* P (R-3m), dilute Ga solute: ML-r²SCAN+rVV10 heat of solution from its element 0.42 eV
* face-centered cubic Pd, dilute limit of Mg doping: ML-r²SCAN heat of solution from its element -2.21 eV
* tetragonal Sn (I4_1/amd), dilute limit of Ta doping: ML-r²SCAN heat of solution from its element 2.21 eV
* rhombohedral Sb (R-3m), dilute limit of Ba doping: ML-r²SCAN+rVV10 heat of solution from its element -1.11 eV